Calculated results with some random noise added

At the approximate HSE06 level, an O-site vacancy complexed with Hf-site Zr in polar orthorhombic HfO2 [Pca2_1] shows a complex binding energy (isolated defects minus complex) for Zr_Hf[0] + V_O[1−] ⇌ (Zr_Hf–V_O)[1−] of 0.24 eV.

At the approximate HSE06 level, N-site O complexed with N-site C in β-N4Si3 [P6_3/m] (remark: C_N–O_N(-2) has rearranged away from the named sites; the host may rearrange around C_N–O_N(-2); the host may rearrange around O_N(-3); some electrons of O_N(-3) may be the host's own) shows a complex binding energy (isolated defects minus complex) for E_F at the CBM of -1.47 eV.

At the approximate HSE06 level, a N-on-B antisite complexed with B-site Al in h-BN [P6_3/mmc] (remark: some electrons of Al_B–N_B(-2) may be the host's own; the host may rearrange around Al_B–N_B(-2); some electrons of Al_B(-2) may be the host's own) shows a complex binding energy (isolated defects minus complex) for Al_B[2−] + N_B[0] ⇌ (Al_B–N_B)[2−] of 1.02 eV.

According to approximate HSE06, a Si-site vacancy complexed with C-site B in 4H-CSi [P6_3mc] (remark: B_C–v_Si(0) can rearrange into a lower defect; B_C–v_Si can rearrange into a lower defect; v_Si can rearrange into a lower defect) has a complex binding energy (isolated defects minus complex) for B_C[0] + V_Si[0] ⇌ (B_C–V_Si)[0] of 2.44 eV.

According to approximate HSE06, Ga on Sn's site next to Zn on Sn's site in rutile SnO2 [P42/mnm] (remark: the host may rearrange around Ga_Sn–Zn_Sn(-1)) has a complex binding energy (isolated defects minus complex) for Ga_Sn[1−] + Zn_Sn[0] ⇌ (Ga_Sn–Zn_Sn)[1−] of 0.95 eV.

At the approximate HSE06 level, a Te-site vacancy complexed with Te-site P in zinc blende CdTe [F-43m] (remark: the host may rearrange around P_Te–v_Te(-1)) shows a complex binding energy (isolated defects minus complex) for E_F at the CBM of 0.06 eV.

According to approximate HSE06, the F interstitial complexed with Si-site As in zinc blende GeSi (alloy with ordered site occupancy) (remark: F_i can rearrange into a lower defect) has a complex binding energy (isolated defects minus complex) for As_Si[1+] + F_i[1−] ⇌ (As_Si–F_i)[0] of 0.3 eV.

At the approximate HSE06 level, Au on Si's site next to Sn on Si's site in diamond cubic Si [Fd-3m] shows a complex binding energy (isolated defects minus complex) for Au_Si[1+] + Sn_Si[0] ⇌ (Au_Si–Sn_Si)[1+] of 0.65 eV.

According to approximate HSE06, Ga-site In complexed with Ga-site Cd in wurtzite GaN [P6_3mc] has a complex binding energy (isolated defects minus complex) for Cd_Ga[1−] + In_Ga[0] ⇌ (Cd_Ga–In_Ga)[1−] of -0.11 eV.

At the approximate HSE06 level, the H interstitial complexed with Ga-site Cu in zinc blende AsGa shows a complex binding energy (isolated defects minus complex) for neutral defects of 2.28 eV.

At the approximate HSE06 level, the H interstitial complexed with an O-site vacancy in α-quartz GeO2 [P3_121] (remark: the host may rearrange around H_i(-1)) shows a complex binding energy (isolated defects minus complex) for V_O[0] + H_i[1−] ⇌ (V_O–H_i)[1−] of 0.36 eV.

At the approximate HSE06 level, Ge on Y's site next to Si on Y's site in cubic Y2O3 [Ia-3] shows a complex binding energy (isolated defects minus complex) for Ge_Y[1−] + Si_Y[1−] ⇌ (Ge_Y–Si_Y)[2−] of 0.61 eV.